# Values estimated by a neural network for real and hypothetical materials (not calculations)

Crystal  Method  Remark  Result
In0.1875Al0.25Ga0.5625As0.3125Sb0.6875/MgSTe (Te fraction 0.5625) heterojunction (substrate: GaAs0.25Sb0.75(001))  ML-HSE06 + spin-orbit coupling  this method failed a lab check  CBM of MgS0.4375Te0.5625 relative to In0.1875Al0.25Ga0.5625As0.3125Sb0.6875 0.6 eV
InAlAs (In fraction 0.0625)/In0.125Al0.625Ga0.25As0.375P0.625 heterojunction (substrate: GaAs(001))  ML-HSE06 + spin-orbit coupling  this method failed a lab check  CBM of In0.125Al0.625Ga0.25As0.375P0.625 relative to In0.0625Al0.9375As -0.1 eV
InP/Zn0.125Cd0.875S on InP(001)  ML-HSE06 + spin-orbit coupling  this method failed a lab check  CBM of Zn0.125Cd0.875S relative to InP -0.1 eV
GaAs/GaP0.8125Sb0.1875 on ZnSe(001)  ML-HSE06 + spin-orbit coupling  this method failed a lab check  CBM of GaP0.8125Sb0.1875 relative to GaAs 0.2 eV
Al0.5Ga0.5As0.8125P0.1875/GaAs0.5625P0.4375 on GaAs(001)  ML-HSE06 + spin-orbit coupling  this method failed a lab check  CBM of GaAs0.5625P0.4375 relative to Al0.5Ga0.5As0.8125P0.1875 0.0 eV
InGaSb (In fraction 0.625)/InAlAs (In fraction 0.75) heterojunction (substrate: In0.25Al0.75Sb(001))  ML-HSE06 + spin-orbit coupling  this method failed a lab check  CBM of In0.75Al0.25As relative to In0.625Ga0.375Sb -0.4 eV
InAlAs (In fraction 0.5)/In0.9375Ga0.0625As0.5P0.5 heterojunction (substrate: InP(001))  ML-HSE06 + spin-orbit coupling  this method failed a lab check  CBM of In0.9375Ga0.0625As0.5P0.5 relative to In0.5Al0.5As -0.5 eV
InGaP (In fraction 0.8125)/InAlP (In fraction 0.0625) heterojunction (substrate: GaAs(001))  ML-HSE06 + spin-orbit coupling  this method failed a lab check  CBM of In0.0625Al0.9375P relative to In0.8125Ga0.1875P -0.1 eV
In0.5Al0.0625Ga0.4375As/InSb on InP(001)  ML-HSE06 + spin-orbit coupling  this method failed a lab check  CBM of InSb relative to In0.5Al0.0625Ga0.4375As 0.3 eV
InAs/Mn heterojunction (substrate: GaAs(001))  ML-HSE06 + spin-orbit coupling  this method failed a lab check  CBM of Mn relative to InAs 0.8 eV
In0.1875Al0.0625Ga0.75N/InAlN (In fraction 0.25) heterojunction (substrate: GaN(0001))  ML-HSE06 + spin-orbit coupling  this method failed a lab check  CBM of In0.25Al0.75N relative to In0.1875Al0.0625Ga0.75N 0.5 eV
AlAs/Al0.625Ga0.375As0.875Sb0.125 heterojunction (substrate: GaAs(001))  ML-HSE06 + spin-orbit coupling  this method failed a lab check  CBM of Al0.625Ga0.375As0.875Sb0.125 relative to AlAs 0.2 eV